Within ML-r²SCAN+U shifted to the HSE06 gap, RbRaVCoF9 (P2/m) is found to have a Δn at 589 nm of 0.0220.